A fitted model's guesses for real and hypothetical materials (not first-principles results)

Q: What does ML-r²SCAN+U give for CrSnF$_{4}$ (I4$_{1}$md)?
A: The hole mass is 11 m_e.